These calculated values have been blurred a little, so none is exact.

This section concerns MoₓW₁₋ₓSe₂ (x = 0.5)/molybdenum diselenide bilayer, whose electron barrier from the lower sheet into the upper in approximate r2SCAN+rVV10 with HSE06 band edges is 0.28 eV.
Based on approximate DFT-HSE06, the binding energy (positive if they attract) (between neutral defects) for the Mg(Ti)–Nb(Ti) pair in rutile (titanium dioxide) (remark: sensitive to the host's soft mode) is estimated at about 2.8 eV.
Approximate r2SCAN with HSE06 band edges electron barrier for the Hf₂Ga₃/c-BN(001) interface (remark: this method failed its lab check): about 2.0 eV.
We report the approximate DFT-HSE06 shift of the band offsets (Ge less Si) for Sn in place of Ge or Si at the interface of Ge on Si(111) (1.95×10¹⁴ per cm²) as about 0.0 eV.
The short answer is that the approximate DFT-HSE06 binding energy (positive if they attract) (between neutral defects) for the Ti(Si)–Cᵢ pair in 4H-silicon carbide (P6₃mc) is 1.76 eV.
Estimated free energy of segregation to grain boundaries for the Mn impurity in Pt at T = 700 K (approximate DFT-r2SCAN): -0.30 eV.
Note on Sn in place of Ge or Si at the interface of Si0.5Ge0.5 on Si(001) (1.69×10¹⁴ per cm²) (remark: the alloy is an ordered stand-in): partition energy (inside Si0.5Ge0.5 less inside Si) with approximate DFT-r2SCAN is about -0.09 eV.
Our approximate DFT-r2SCAN estimate of the transition level above valence band (0/-2) for the La(Hf)–Lu(Hf) pair in monoclinic hafnium oxide (remark: the host may rearrange around La_Hf–Lu_Hf(0)) is about 0.01 eV.
Density functional theory with approximate DFT-r2SCAN puts the shift of the band offsets (Si0.5Ge0.5 less Si) for Sn in place of Ge or Si at the interface of Si0.5Ge0.5 on Si(001) (1.69×10¹⁴ per cm²) (remark: the alloy is an ordered stand-in) at 0.00 eV.
The approximate DFT-HSE06 number for the metastable transition level below conduction band (0/-1) of interstitial O in monoclinic ZrO2 (P21/c) is about 2.57 eV.
We consider a crystalline V₃HfC₄ gate electrode on hafnium silicate, with 2 interfacial O atoms per nm² (remark: a learned potential made the glass), for which the approximate DFT-r2SCAN unrelaxed work of separation is 2.0 J/m².
Our approximate DFT-HSE06 estimate of the segregation energy (from the interior of Si0.75Ge0.25) for Sn in place of Ge or Si at the interface of Si0.75Ge0.25 on Si(001) (1.69×10¹⁴ per cm²) (remark: the alloy is an ordered stand-in) is about 0.05 eV.
